| Formula | Space group | System | Functional | Formation energy [eV] |
|---|---|---|---|---|
| Dy2Zr2O7 | Fd-3m | neutral O vacancy, O-rich | ML-DFT (r2SCAN) | 5.8 |
| Zn2CuAl | Fm-3m | neutral Al vacancy, Al-rich | ML-DFT (r2SCAN) | -0.3 |
| PdKSi3 | I4mm | V(Si)[0] center, Si-rich | ML-r²SCAN+rVV10 | 0.8 |
| CaMg2S3O12 | P63/m | V(O)[0] center, O-rich | ML-DFT (r2SCAN) | 3.0 |